Output of a DFT surrogate for materials that may not exist (not calculations).

| Formula | Space group | Case | Theory | Migration barrier [eV] |
|---|---|---|---|---|
| AgCdGaS3 | I4/mmm | S migration by the vacancy mechanism, charge: -2, path: the easiest | ML-r²SCAN+rVV10 on a learned potential's paths | 0.7 |
| NbFeNiAs | Pnma | vacancy-mediated Nb self-diffusion, path: the easiest | ML-r²SCAN+rVV10 on a learned potential's paths | 2.3 |
| NiV2O6 | C2/m | vacancy-mediated O self-diffusion, ion charge: -2, path: the easiest | ML-HSE06 on a learned potential's paths | 0.4 |
| Sc6AsS4 | Cmcm | vacancy-mediated S self-diffusion, path: the easiest | ML-r²SCAN on a learned potential's paths | 2.4 |
| BaNiI4 | Cmc2_1 | diffusion of interstitial I, ion charge: -1, path: the easiest | ML-r²SCAN+U on a learned potential's paths | 0.3 |
| SrIn3 | P6_3/mmc | vacancy-mediated In self-diffusion, path: the easiest | ML-r²SCAN on a learned potential's paths | 0.3 |
| Al2VO4 | Cmcm | diffusion of interstitial O, ion charge: -2, path: the easiest | ML-HSE06 on a learned potential's paths | 0.6 |
| GaBF4 | Pnma | vacancy-mediated F self-diffusion, ion charge: -1, path: the easiest | ML-r²SCAN on a learned potential's paths | 0.0 |
| InGaSb2 | P-4m2 | Ga migration by the vacancy mechanism, charge: 3, path: the easiest | ML-r²SCAN+rVV10 on a learned potential's paths | 1.7 |
| Ca3Mg3Zn2Te8 | P-43m | diffusion of interstitial Mg, ion charge: 2, path: the easiest | ML-HSE06 on a learned potential's paths | 0.6 |
| AgCr3Al6Si6O21(BO3)3H | R3m | H migration by the vacancy mechanism, charge: -1, path: the easiest | ML-r²SCAN+U on a learned potential's paths | 2.8 |
| KCuSnTe2 | Pnma | vacancy-mediated Te self-diffusion, ion charge: -2, path: the easiest | ML-HSE06 on a learned potential's paths | 0.6 |
| TiO2 | P4_2/nmc | vacancy-mediated O self-diffusion, ion charge: -2, path: the easiest | ML-r²SCAN on a learned potential's paths | 0.6 |
| La3GaTe6 | P1 | vacancy-mediated La self-diffusion, ion charge: 1, path: the easiest | ML-HSE06 on a learned potential's paths | 1.2 |
| Hf2Au | I4/mmm | vacancy-mediated Hf self-diffusion, path: the easiest | ML-r²SCAN on a learned potential's paths | 1.0 |
| Mg4SeS4 | F-43m | diffusion of interstitial Mg, ion charge: 2, path: the easiest | ML-r²SCAN on a learned potential's paths | 0.8 |
| C16H14N2OS | P2_1 | vacancy-mediated O self-diffusion, ion charge: -2, path: the easiest | ML-r²SCAN on a learned potential's paths | 1.2 |
| Sm2O2(CN2) | P-3m1 | vacancy-mediated C self-diffusion, ion charge: 1, path: the easiest | ML-r²SCAN on a learned potential's paths | 1.4 |
| Ga2O3 | R-3c | vacancy-mediated O self-diffusion, ion charge: -2, path: the easiest | ML-HSE06 on a learned potential's paths | 1.4 |
| AcCuZnP2 | P3m1 | Cu migration by the vacancy mechanism, charge: 3, path: the easiest | ML-HSE06 on a learned potential's paths | 1.1 |
| US2O9 | P-1 | diffusion of interstitial S, ion charge: 2, path: the easiest | ML-r²SCAN on a learned potential's paths | 1.0 |
| GaAsO4·H2O | C2/c | Ga migration by the vacancy mechanism, charge: 2, path: the easiest | ML-r²SCAN on a learned potential's paths | 1.7 |
| Zn3WO5 | P3 | vacancy-mediated O self-diffusion, ion charge: -2, path: the easiest | ML-r²SCAN on a learned potential's paths | 1.0 |
| ordered In0.25Al0.75N | Cm | diffusion of interstitial Al, ion charge: 3, path: the easiest | ML-HSE06 on a learned potential's paths | 1.2 |
| Cu3TeS4 | Pmn2_1 | diffusion of interstitial Cu, ion charge: 1, path: the easiest | ML-r²SCAN on a learned potential's paths | 0.2 |
| CaCu2O3 | Cmmm | vacancy-mediated Ca self-diffusion, ion charge: 2, path: the easiest | ML-r²SCAN on a learned potential's paths | 1.9 |
| BaSi2P2 | P4_2mc | diffusion of interstitial Ba, ion charge: 3, path: the easiest | ML-r²SCAN+rVV10 on a learned potential's paths | 0.7 |
| Sr2CoTaO6 | P21/c | O migration by the vacancy mechanism, charge: -2, path: the easiest | ML-r²SCAN+U on a learned potential's paths | 1.1 |
| Ca2AlNbO6 | Fm-3m | diffusion of interstitial Ca, ion charge: 2, path: the easiest | ML-HSE06 on a learned potential's paths | 0.8 |
| ZnPdGa2Te5 | P21 | Zn migration by the interstitial mechanism, path: the easiest | ML-r²SCAN on a learned potential's paths | 0.5 |
| CdAl2O4 | Fd-3m | Cd migration by the interstitial mechanism, charge: 2, path: the easiest | ML-r²SCAN on a learned potential's paths | 0.2 |
| NaRbCdBr4 | Imma | Rb migration by the interstitial mechanism, charge: 1, path: the easiest | ML-HSE06 on a learned potential's paths | 0.1 |